Approximate values: calculated results with some random noise added.

In this work, the energy relative to the main interface site (in place of As, in the interior of Al0.5Ga0.5As) for Se in place of As at the interface of Al0.5Ga0.5As on GaAs(001) (1.56×10¹⁴ per cm²) at the approximate HSE06 hybrid DFT level is about -0.03 eV.
The approximate r2SCAN meta-GGA prediction for the energy relative to the main interface site (in place of As, in the second atomic layer of AlAs) of Bi in place of As at the interface of AlAs on GaAs(001) (1.56×10¹⁴ per cm²) is about 0.36 eV.
In the approximate r2SCAN meta-GGA description of Si substituting for Al or In at the In0.5Al0.5As/InP(001) interface (1.43×10¹⁴ per cm²), the energy relative to the main interface site (in place of Al, in the interior of In0.5Al0.5As) is 0.4 eV.
[approximate r2SCAN meta-GGA] The energy relative to the main interface site (in place of Si, in the third atomic layer of Si) for Si0.5Ge0.5 on (110) Si with Mg substitution for either Ge or Si at the interface (1.19×10¹⁴ per cm²) (remark: another sort of site lies lower; the alloy is an ordered stand-in) is about 0.45 eV.
With exchange and correlation described by approximate r2SCAN meta-GGA, the energy relative to the main interface site (as an interstitial, in the interior of Si) for the GaP/Si(001) heterojunction with H incorporated interstitially at the interface (1.69×10¹⁴ per cm²) is 0.03 eV.
The short answer is that the approximate HSE06 hybrid DFT energy relative to the main interface site (as an interstitial, in the interior of Si) for Cl as an interstitial at the interface of Si0.5Ge0.5 on Si(001) (1.69×10¹⁴ per cm²) (remark: the alloy is an ordered stand-in) is 0.12 eV.
The approximate r2SCAN meta-GGA value of the energy relative to the main interface site (in place of Ga, in the interior of In0.5Ga0.5P) for Sn substituting for Ga or In at the In0.5Ga0.5P/GaAs(001) interface (1.56×10¹⁴ per cm²) is 0.11 eV.
The short answer is that the approximate r2SCAN meta-GGA energy relative to the main interface site (in place of Al, in the first atomic layer of AlAs) for Zn in place of Al or Ga at the interface of AlAs on GaAs(001) (1.56×10¹⁴ per cm²) is about 0.12 eV.
Next is Si0.75Ge0.25 on (001) Si with Mg substitution for either Ge or Si at the interface (1.69×10¹⁴ per cm²) (remark: the alloy is an ordered stand-in), where approximate HSE06 hybrid DFT puts the energy relative to the main interface site (in place of Ge, in the second atomic layer of Si0.75Ge0.25) at 0.13 eV.
